Neural-network predictions for materials that may not exist (not simulated directly)

triclinic Na6Se11F (P1, No. 1) by ML-r2SCAN+U shifted to the HSE06 gap → efficiency of an ideal solar cell 0.5 μm thick by direct absorption 26 %
monoclinic ZnScAsSe3 (P21/m, No. 11) by ML-r2SCAN+rVV10 shifted to the HSE06 gap → efficiency of an ideal solar cell 0.5 μm thick by direct absorption 20 %
MgZnNiFeTi4O12 (P1) by ML-r2SCAN+U shifted to the HSE06 gap → efficiency of an ideal solar cell 0.5 μm thick by direct absorption 9 %
tetragonal Ba2La2O5 (barium lanthanum oxide) (P4/mmm, No. 123) by ML-r2SCAN shifted to the HSE06 gap → efficiency of an ideal solar cell 0.5 μm thick by direct absorption 0 %
Rb2AgBaF6 (I4/mmm) by ML-r2SCAN shifted to the HSE06 gap → efficiency of an ideal solar cell 0.5 μm thick by direct absorption 4 %
triclinic Ge4H6Br4Cu4N4 (P-1, No. 2) by ML-r2SCAN+rVV10 shifted to the HSE06 gap → efficiency of an ideal solar cell 0.5 μm thick by direct absorption 17 %
triclinic Ca2PbC3O9 (P-1, No. 2) by ML-r2SCAN shifted to the HSE06 gap → efficiency of an ideal solar cell 0.5 μm thick by direct absorption 0 %
monoclinic SrMg3TiN4 (strontium magnesium titanium nitride) (Cm, No. 8) by ML-r2SCAN shifted to the HSE06 gap → efficiency of an ideal solar cell 0.5 μm thick by direct absorption 1 %
triclinic LiPb2US5 (lithium lead uranium sulfide) (P1, No. 1) by ML-r2SCAN+rVV10 shifted to the HSE06 gap → efficiency of an ideal solar cell 0.5 μm thick by direct absorption 18 %
Zn2AlRh3O8 (R-3m) by ML-r2SCAN shifted to the HSE06 gap → efficiency of an ideal solar cell 0.5 μm thick by direct absorption 2 %
YScZrO5 (P-1) by ML-r2SCAN shifted to the HSE06 gap → efficiency of an ideal solar cell 0.5 μm thick by direct absorption 0 %
NaBiMgTe3 (P21/m) by ML-r2SCAN+rVV10 shifted to the HSE06 gap → efficiency of an ideal solar cell 0.5 μm thick by direct absorption 20 %
Ag2Fe3Cl8 (R-3) by ML-r2SCAN+U shifted to the HSE06 gap → efficiency of an ideal solar cell 0.5 μm thick by direct absorption 1 %
tetragonal Ba3Sr5Ti8O24 (barium strontium titanium oxide) (P4/mmm, No. 123) by ML-r2SCAN shifted to the HSE06 gap → efficiency of an ideal solar cell 0.5 μm thick by direct absorption 1 %
Na5Al4Ag5F24 (P-1) by ML-r2SCAN+U shifted to the HSE06 gap → efficiency of an ideal solar cell 0.5 μm thick by direct absorption 18 %
orthorhombic PbIn2S4 (lead indium sulfide) (Cccm, No. 66) by ML-r2SCAN shifted to the HSE06 gap + spin-orbit coupling → efficiency of an ideal solar cell 0.5 μm thick by direct absorption 11 %